Machine-learning estimates, not calculations

In (101)/VSi₂ (0001)
functional: estimated r2SCAN+rVV10
remark: this method has passed no lab check, and failed one on pairs that react
ideal work of separation: 1.64 J/m²

Au (111) [Fm3̄m]/V₃Si (111) [Pm3̄n] interface
functional: estimated r2SCAN+rVV10
ideal work of separation: 3.47 J/m²